At room temperature, Ti₀.₈Zr₀.₂ has an ML-estimated bulk modulus B of 90 GPa.